Machine-learning estimates, not calculations

{"compound": "orthorhombic Pd₃Te₂(110)/hexagonal ZrB₂(0001) interface", "method": "ML-estimated r2SCAN+rVV10", "ideal work of separation (W_sep) [J/m^2]": 3.88}
{"compound": "Cmcm Fe3Al2Si4(010) on R-3 MgTiO3(01-12)", "method": "ML-estimated r2SCAN+rVV10", "remark": "this method failed a lab check: work of separation", "ideal work of separation (W_sep) [J/m^2]": 1.7}
{"compound": "cubic HfN(100)/pyrochlore Bi₂Ir₂O₇(100) interface", "method": "ML-estimated r2SCAN+rVV10", "ideal work of separation (W_sep) [J/m^2]": 3}
{"compound": "hexagonal SrIn₂P₂(0001)/delafossite CuCrO₂(11̄02) interface", "method": "ML-estimated r2SCAN+rVV10", "ideal work of separation (W_sep) [J/m^2]": 1.12}
{"compound": "Fe(110)/CoSi₂(111) interface", "method": "ML-estimated r2SCAN+rVV10", "remark": "this method has passed no lab check, and failed one on pairs that react", "separation work [J/m^2]": 3.84}
{"compound": "α-Al(100)/orthorhombic perovskite SrRuO₃(010) interface", "method": "ML-estimated r2SCAN+rVV10", "ideal work of separation (W_sep) [J/m^2]": 3.95}
{"compound": "hexagonal Pm(0001)/cubic Laves phase YPt₂(110) interface", "method": "ML-estimated r2SCAN+rVV10", "ideal work of separation (W_sep) [J/m^2]": 3.16}
{"compound": "hexagonal NbB₂(101̄1)/rhombohedral PdCoO₂(011̄2) interface", "method": "ML-estimated r2SCAN+rVV10", "ideal work of separation (W_sep) [J/m^2]": 2.24}
{"compound": "cubic CaF₂(111)/cubic BeS(111)B interface", "method": "ML-estimated r2SCAN+rVV10", "ideal work of separation (W_sep) [J/m^2]": 1.02}
{"compound": "rhombohedral CaPdF₆(011̄2)/antifluorite Li₂O(111) interface", "method": "ML-estimated r2SCAN+rVV10", "ideal work of separation (W_sep) [J/m^2]": 0.89}
{"compound": "monoclinic ZrTe₃(001)/hexagonal YGa₂(101̄1) interface", "method": "ML-estimated r2SCAN+rVV10", "ideal work of separation (W_sep) [J/m^2]": 0.96}
{"compound": "C2/c LaNbO4(010) on Pca21 ZrO2(210)", "method": "ML-estimated r2SCAN+rVV10", "ideal work of separation (W_sep) [J/m^2]": 1.86}
{"compound": "hcp Tl(101̄0)/cubic LaRu₂(100) interface", "method": "ML-estimated r2SCAN+rVV10", "ideal work of separation (W_sep) [J/m^2]": 1.79}
{"compound": "P6/mmm ThNi2(0001) on P21/m Nb2Se3(10-1)", "method": "ML-estimated r2SCAN+rVV10", "ideal work of separation (W_sep) [J/m^2]": 1.93}
{"compound": "fcc Cu(111)/orthorhombic SrCO₃(001) interface", "method": "ML-estimated r2SCAN+rVV10", "remark": "this method failed a lab check: work of separation", "ideal work of separation (W_sep) [J/m^2]": 0.42}
{"compound": "cubic ZrRh₃(100)/orthorhombic ZrPtGe(101) interface", "method": "ML-estimated r2SCAN+rVV10", "ideal work of separation (W_sep) [J/m^2]": 4.35}
{"compound": "oP₁₀-CrB₄(100)/hexagonal Hf(0001) interface", "method": "ML-estimated r2SCAN+rVV10", "ideal work of separation (W_sep) [J/m^2]": 5.94}
{"compound": "orthorhombic Ir₂Si(001)/tetragonal WO₃(001) interface", "method": "ML-estimated r2SCAN+rVV10", "remark": "this method failed a lab check: work of separation", "ideal work of separation (W_sep) [J/m^2]": 0.94}
{"compound": "cubic Mo₃Si(100)/monoclinic MgWO₄(010) interface", "method": "ML-estimated r2SCAN+rVV10", "remark": "this method failed a lab check: work of separation", "ideal work of separation (W_sep) [J/m^2]": 1.28}
{"compound": "cubic TaIr₃(110)/tetragonal SnO(001) interface", "method": "ML-estimated r2SCAN+rVV10", "remark": "this method failed a lab check: work of separation", "ideal work of separation (W_sep) [J/m^2]": 2.19}
{"compound": "orthorhombic MgGeN₂(010)/kesterite Cu₂ZnSnS₄(100) interface", "method": "ML-estimated r2SCAN+rVV10", "ideal work of separation (W_sep) [J/m^2]": 1.11}
{"compound": "pyrite-type RuSe₂(100)/pyrite-type PtAs₂(100) interface", "method": "ML-estimated r2SCAN+rVV10", "ideal work of separation (W_sep) [J/m^2]": 2}
{"compound": "I4/mmm TiH2(101) on P63/mcm Zr5Al3C(0001)", "method": "ML-estimated r2SCAN+rVV10", "ideal work of separation (W_sep) [J/m^2]": 2.52}
{"compound": "cubic FeRh(110)/cubic Mg₃NF₃(100) interface", "method": "ML-estimated r2SCAN+rVV10", "remark": "this method failed a lab check: work of separation", "ideal work of separation (W_sep) [J/m^2]": 1.8}